TaVCo5Ni3Ru2 (space group C2/m); ML-r²SCAN; predicted electronic band gap 0.00 eV
CoGe15Bi8P8 (space group C2); ML-r2SCAN+rVV10; predicted electronic band gap 0.00 eV
SrReW4 (space group Pbam); ML-r²SCAN; predicted electronic band gap 0.00 eV
CaTi8S16 (space group P-3m1); ML-r2SCAN+rVV10; predicted electronic band gap 0.00 eV
Ba2InGa3Fe2S12 (space group P21/m); ML-r2SCAN+U; predicted electronic band gap 0.52 eV
BaFe(TeO3)2 (space group Pa-3); ML-r²SCAN; predicted electronic band gap 0.92 eV
KCa7YSn6Te7O42 (space group P3); ML-r2SCAN+rVV10; predicted electronic band gap 3.34 eV
Ho8Mg3Zn3Ni4 (space group P2/m); ML-r²SCAN (remark: 4f levels left out); predicted electronic band gap 0.00 eV